Predictions of a model fitted to DFT (not simulated directly).

RaPdBr6 [Pna21] | ML-r2SCAN+rVV10 | cohesive energy with SOC: 2.89 eV/atom
YTa2Fe [Immm] | ML-r2SCAN | reflection dip wavelength λ_dip: 511 nm
litharge-type lead(II) oxide (001)–cadmium(0001) interface | ML-r2SCAN+rVV10 | equilibrium interfacial distance d_0: 3.39 angstrom
ordered AgAlSe0.5S1.5 [C2], point defect H_{S}, in the growth that favours it most | ML-r2SCAN with HSE06 band edges (remark: further charges may be stable) | formation energy at the VBM for charge state +1: 0.85 eV
lithium bromide (100)/potassium magnesium fluoride (100) | ML-r2SCAN+rVV10 with HSE06 band edges | E_c(LiBr) - E_c(KMgF3): -0.24 eV
OsSi3As2 [P1] | ML-r2SCAN | density-of-states mass of conduction electrons: 0.69 m0
Ca2Pd2Ge [C2/c] | ML-r2SCAN | largest principal value of ω_p: 4.17 eV
NbSiSe [P3m1] | ML-r2SCAN+rVV10 | ρλ figure of merit along the worst transport axis: 53 ×10⁻¹⁶ Ω m²
Ca8MgMnNb8In2 [Cmcm] | ML-r2SCAN | lowest plasmon frequency: 12.3 eV
CaYFe2Ga2 [P-3m1], point defect v_{Y}^0, Y-rich | ML-r2SCAN | formation energy before relaxation: 3.34 eV
Y2CoGa [Fm-3m] | ML-r2SCAN (remark: probably metallic, and in good metals electrons carry most of the heat) | glass limit of κ_lat: 0.731 W/mK
Ba2MgZrS5 [Cmc21], at 300 K | ML-r2SCAN+rVV10 | median mean free path of heat-carrying phonons: 19.2 nm
tetragonal Gd2Mo3O12 | ML-r2SCAN+U | energy of the next same-spin conduction band above the lowest conduction band: 0.06 eV
LaAs17N2O42 [P31m] | ML-r2SCAN | hole density-of-states effective mass: 12.5 m0
K8LiMg2P30 [Pnma] | ML-r2SCAN | energy of cohesion: 3.24 eV/atom
Mg3Ag4Ga2 [C2/m] | ML-r2SCAN | −Re(ε)/Im(ε) at a wavelength of 633 nm: 0.65